# Values estimated by a neural network

ML-r²SCAN predicts that MgAgPb (P-62m) has an rms electron group velocity at EF of 8.9 ×10⁵ m/s. ML-r²SCAN predicts that CaFe3O6 (No. 71) has an energy of zero-point lattice vibrations of 63.7 meV per atom. ML-r²SCAN predicts that Sc6NaIn5 (Immm) has a volume-specific absorption cross-section σ_abs/V of a small sphere in H₂O (400–700 nm) of 17.1 μm²/μm³. ML-r²SCAN predicts that Y4Cu4Ag3BiPt8 (No. 156) has a sound velocity vT (shear mode) of 1.86 km s⁻¹. ML-r²SCAN gives KRb3Bi4C8O24 (No. 186) a total IR intensity of 30593 km/mol. ML-r²SCAN gives Na2TlYF8 (No. 47) a hole DOS effective mass of 8.3 mₑ. ML-r²SCAN+rVV10 predicts that LiCuCl3 (No. 178) has an energy separation to the next conduction band of the same spin of 0.01 eV. ML-r²SCAN+U predicts that SrLi6NiO12 (No. 113) has a predicted Eg (direct) of 1.23 eV. ML-r²SCAN+rVV10 gives Hf6SnTeP4 (No. 31) an absorptance averaged over the solar spectrum in the opaque limit of 46.8 %. ML-HSE06 predicts that LaTeO3(NO3) (No. 64) has a refractive index of 1.78. ML-r²SCAN+rVV10 shifted to the HSE06 gap predicts that Ba2HgSnSe5 (Cmc21) has a η_max of an ideal 0.5 μm thick solar cell (direct transitions only) of 22.4 %. ML-r²SCAN gives Ti3Mn3Mo8N12 (No. 141) an Im ε_inter at ħω = 5 eV of 9.6.